MgU2Ti [P4/mmm] was studied in ML-r²SCAN, where its elastic modulus c13 equals 48 GPa.

Within ML-r2SCAN shifted to the HSE06 gap, La4BiSbO2F2 [P21/c] is found to have an α_direct at λ = 589 nm of 17 per μm.